{"compound": "orthorhombic MgBeSc2O5", "space_group": "Pbam, no. 55", "system": "(201) face, from the bulk band edges", "method": "ML-DFT-r2SCAN", "valence band maximum below the vacuum level [eV]": 6.30}
{"compound": "monoclinic MgMoO4", "space_group": "C2/c, no. 15", "system": "(111) face, from the bulk band edges", "method": "ML-DFT-r2SCAN", "valence band maximum below the vacuum level [eV]": 8.23}